ML estimates for materials that may not exist (not calculations).

Formula, Symmetry, Method, Result
Fe3Ge, I4/mmm, ML-DFT-r2SCAN, average linear thermal expansion coefficient at 300 K 14.0 ×10⁻⁶ K⁻¹
Ti3InC, Pm-3m, ML-DFT-r2SCAN, average linear thermal expansion coefficient at 300 K 6.5 ×10⁻⁶ K⁻¹
YFeIn, P-62m, ML-DFT-r2SCAN, average linear thermal expansion coefficient at 300 K 13.3 ×10⁻⁶ K⁻¹
TaNiIr, Pnma, "ML-r²SCAN, quasi-harmonic to first order", mean linear thermal expansion coefficient at 300 K from r2SCAN 7.4 ×10⁻⁶ K⁻¹